Estimates, from a fitted model

ML-estimated C44 [GPa]:
PdCl 12.7
ZnGeO$_{3}$ 33.5
Ba$_{2}$CuRu$_{2}$O$_{7}$ 35.7
Tl$_{2}$Se$_{3}$ 11.0
ZrN0.56Ge0.24 111
Ce$_{0.2}$La$_{0.8}$ 18.2
Gd$_{0.8}$Dy$_{0.2}$ 22.3
Mg$_{0.9}$Ni$_{0.1}$O$_{2}$H$_{2}$ 27.4
B3O7Sb 47.5
Al$_{1.98}$Cr$_{0.02}$O$_{3}$ 151
P6$_{3}$ LiClO$_{3}$ 13.2
ordered K$_{0.5}$Cs$_{0.5}$Cl 5.3
RbAl(MoO$_{4}$)$_{2}$ 17.7
NaNdMg$_{3}$Te$_{5}$ 19.8
Tl$_{2}$Ag$_{3}$F$_{5}$ 9.1
TmVS$_{4}$ 22.1
SeF$_{6}$ 2.46
Ho4V 24.5
GaSbAs$_{2}$ 28.9
In$_{0.46}$Cr$_{1.58}$Se$_{3}$ 32.0
R$\bar{3}$c Fe$_{0.95}$Mg$_{0.05}$CO$_{3}$ 40.1
AgI0.05Br0.95 7.4
Si$_{3}$P$_{4}$ 53
Dy$_{5}$Hf$_{4}$VO$_{18}$ 84